Machine-learning estimates for known or invented materials (not first-principles results)

According to ML-r2SCAN meta-GGA, a NiP contact to InGaP₂(110) has an interfacial energy of 1.09 J m-2.